monoclinic TiCr3O8 (space group Cm, monoclinic) / ML-r2SCAN+U / C66: 71.6 GPa